Na11AgBiNb3O16 [Cm] was studied in ML-DFT (r2SCAN), where its predicted energy gap equals 1.4 eV.